Surrogate-model predictions

With surrogate DFT-HSE06, we obtain for the Mn_Hf–Li_i center in baddeleyite-type HfO2 (remark: shallow levels aren't counted) a (1-/2-) CTL above the VBM of 4.56 eV.

Calculations on the C_Al–Be_i center in α-Al2O3 with ML-estimated DFT-HSE06 (remark: shallow levels aren't counted) yield a (3+/1+) CTL above the VBM of 3.53 eV.

Calculations on the Nb_Zn–Mn_i center in zinc-blende ZnS (space group F-43m, cubic) with surrogate DFT-HSE06 (remark: shallow levels aren't counted) yield a (0/1-) CTL above the VBM of 3.19 eV.

Calculations on As on Si's site next to Be on Si's site in α-quartz SiO2 (space group P3221) with ML-DFT-HSE06 (remark: shallow levels aren't counted) yield a (1-/3-) CTL above the VBM of 6.36 eV.

Calculations on the Be_Ge–Mo_Ge center in argutite (GeO2) with surrogate DFT-HSE06 (remark: shallow levels aren't counted) yield a (1+/0) CTL above the VBM of 0.47 eV.

With ML-DFT-HSE06, we obtain for the Sn_Ga–V_Sb center in GaSb (remark: shallow levels aren't counted) a (0/1-) CTL above the VBM of 0.57 eV.

With surrogate DFT-HSE06, we obtain for Hf on Zn's site next to a vacancy of Zn in ZnTe (space group F-43m) (remark: shallow levels aren't counted) a (0/2-) CTL above the VBM of 2.01 eV.

With ML-estimated DFT-HSE06, we obtain for O on N's site next to Ta on Al's site in wurtzite AlN (space group P63mc) (remark: shallow levels aren't counted) a (1-/2-) CTL above the VBM of 5.51 eV.

With ML-DFT-HSE06, we obtain for the Cl_i–Li_i center in β-Ga2O3 (remark: shallow levels aren't counted) a (1+/0) CTL above the VBM of 3.04 eV.

With surrogate DFT-HSE06, we obtain for the Se_O–W_Hf center in monoclinic HfZrO4 (space group Pc, monoclinic) (ordered alloy) (remark: shallow levels aren't counted) a (0/1-) CTL above the VBM of 4.54 eV.

With ML-estimated DFT-HSE06, we obtain for Be on In's site next to interstitial Be in bixbyite In2O3 (space group Ia-3) (remark: shallow levels aren't counted) a (2+/1+) CTL above the VBM of 0.27 eV.

With ML-predicted DFT-HSE06, we obtain for In on Mo's site next to Si on Mo's site in 2H-MoS2 (space group P63/mmc) (remark: shallow levels aren't counted) a (1-/2-) CTL above the VBM of 0.44 eV.

Calculations on the Mg_In–P_Zn center in monoclinic InGaZnO4 (space group P2/m, monoclinic) (ordered alloy) with ML-predicted DFT-HSE06 (remark: shallow levels aren't counted) yield a (2+/0) CTL above the VBM of 2.6 eV.

Calculations on the I_O–Be_i center in anatase TiO2 (space group I4_1/amd, tetragonal) with surrogate DFT-HSE06 (remark: shallow levels aren't counted) yield a (5+/3+) CTL above the VBM of 1.09 eV.

With estimated DFT-HSE06, we obtain for S on P's site next to interstitial Cr in zinc-blende GaP (space group F-43m) (remark: shallow levels aren't counted) a (1+/0) CTL above the VBM of 1.83 eV.

With surrogate DFT-HSE06, we obtain for Zn on B's site next to interstitial N in h-BN (space group P63/mmc) (remark: shallow levels aren't counted) a (0/1-) CTL above the VBM of 2.9 eV.